C17H13FO4S in P-1 by ML-r²SCAN+rVV10 shifted to the HSE06 gap -> real refractive index (589 nm) 1.8